Values estimated by a neural network for known or invented materials (not calculations)

ML-HSE06 run on Sr₁₆Te₅Se₈S₃ (space group Cm, No. 8) finished: ε∞ = 4.87